Approximate values: calculated results with some random noise added.

The segregation energy E_seg from the In0.5Ga0.5As interior for Se in place of As or P at the interface of In0.5Ga0.5As on InP(001) (1.43×10¹⁴ per cm²), according to approximate HSE, is -0.05 eV.
Based on approximate HSE06 with spin–orbit coupling, the valence-band edge of InAs above that of In0.4375Ga0.5625As0.3125Sb0.6875 for InAs/In0.4375Ga0.5625As0.3125Sb0.6875 on InAs(001) is estimated at -0.4 eV.
The approximate r²SCAN data give the impurity-vacancy binding energy (positive for attraction) for vacancy-assisted diffusion of substitutional silver on tantalum sites in tantalum (Im-3m, bcc) as about 0.2 eV.
The value we adopt for the approximate r2SCAN (VASP, relaxed) n-SBH change of Ga for Ge in plane 5 (site 5, with 3 Ge and 1 Si as neighbours) at a contact of amorphous Ti0.50(Si,Ge)0.50 on Si0.5Ge0.5, wide sample 3 is 0.2 eV.
For a system consisting of hydrogen diffusing interstitially in ordered Hf0.5Zr0.5O2 (Pc, ordered ferroelectric, singly negative), the approximate HSE energy barrier for migration along [0 0 1] is about 0.68 eV.
The binding energy Eb for F_O^{•} + N_O^{•} ⇌ (F_O–N_O)^{••} (isolated defects minus complex) for fluorine at the oxygen position complexed with nitrogen at the oxygen position in hexagonal lanthana (P-3m1) (remark: F_O–N_O(+2) has rearranged away from the named sites; the host may rearrange around F_O–N_O(+2); the host may rearrange around N_O(+1)), according to approximate HSE, is about 0.38 eV.
What does approximate HSE give for the binding energy Eb for neutral defects (isolated defects minus complex) of arsenic at the silicon position complexed with tin at the silicon position in low quartz (silica)? about 1.12 eV.
Method: approximate r²SCAN; property: lowest calculated energy vs. the NN pair (charge 0, separation 3.81 Å); structure: nitrogen at the oxygen position complexed with niobium at the tin position in rutile tin dioxide (P4_2/mnm); value: about 0.4 eV.
